Estimates for ideal, clean interfaces

surrogate r2SCAN+rVV10 predicts that a WSi2(110) [I4/mmm]/YOF(0001) [R-3m] stack (remark: this method failed a lab check: work of separation) has an interfacial work of separation of 0.55 J m-2.
surrogate r2SCAN+rVV10 predicts that a KDyS2(10-14) [R-3m]/LaYO3(100) [Pnma] stack has an interfacial work of separation of 1 J m-2.